ML estimates for known or invented materials

Q: What does ML-r2SCAN+rVV10 give for AgSb2SSe3 [Imm2, No. 44] (remark: without LO-TO splitting)?
A: The top zone-centre optical mode is 284 cm-1.

Q: What does ML-r2SCAN+rVV10 give for RbNpSe2 [R-3m, No. 166] (remark: without LO-TO splitting)?
A: The top zone-centre optical mode is 166 cm-1.